Approximate values from a learned model for known or invented materials:

With ML-DFT-r2SCAN, we obtain for the W2Fe6C(111) surface (Cmmm, orthorhombic) a surface energy γ of 2.58 J/m².

With ML-DFT-r2SCAN, we obtain for the Gd2Hf2S7(211) surface (Fd-3m, cubic) a surface energy γ of 0.81 J/m².

With ML-DFT-r2SCAN, we obtain for the (310) surface of Co3CuN (Pm-3m) a surface energy γ of 2.08 J/m².

Calculations on the C4H6AgN3O5(201) surface (Pnma, orthorhombic) with ML-r²SCAN+rVV10 yield a surface energy γ of 0.26 J/m².